{"formula": "monoclinic LiSi3N4", "sg": "Cm", "xc": "ML-hybrid DFT (HSE06)", "estimated E_g [eV]": 4.44}
{"formula": "tetragonal MgZr2Ta2O10", "sg": "P4_2/mnm", "xc": "ML-hybrid DFT (HSE06)", "estimated E_g [eV]": 4.81}
{"formula": "Li2K5O2Br3", "sg": "I4/mmm", "xc": "ML-hybrid DFT (HSE06)", "estimated E_g [eV]": 3.02}
{"formula": "monoclinic C8H18N2NiP2S2", "sg": "P2_1/c", "xc": "ML-hybrid DFT (HSE06)", "estimated E_g [eV]": 3.77}
{"formula": "orthorhombic ordered Na2ZnSnTe2.5S1.5", "sg": "Pmmm", "xc": "ML-G0W0 with spin-orbit coupling", "estimated E_g [eV]": 1.73}
{"formula": "monoclinic KGe2Se", "sg": "C2/m", "xc": "ML-hybrid DFT (HSE06)", "estimated E_g [eV]": 0.73}
{"formula": "monoclinic Y6TeO12", "sg": "Pc", "xc": "ML-GW (G0W0@r2SCAN)", "estimated E_g [eV]": 5.58}
{"formula": "YZnB3O7", "sg": "Cmme", "xc": "ML-hybrid DFT (HSE06)", "estimated E_g [eV]": 6.27}